Machine-learning estimates, not calculations

According to ML-hybrid DFT (HSE06), a chlorine–fluorine defect pair (Cl(C)–F(C)) in 4H-SiC (P6_3mc) (remark: shallow levels aren't counted) has an ε(+2/+1) − Ev of 2.2 eV.